Surrogate-model predictions for known or invented materials (not simulated directly):

| Compound | Functional | Remark | Unrelaxed Wad [J/m^2] |
|---|---|---|---|
| HfO₂/crystalline Mo₃Ta interface | ML-DFT (r2SCAN) | a learned potential made the glass | 2.77 |
| HfO₂/Ir₃Y interface | ML-DFT (r2SCAN) | a learned potential made the glass | 3.04 |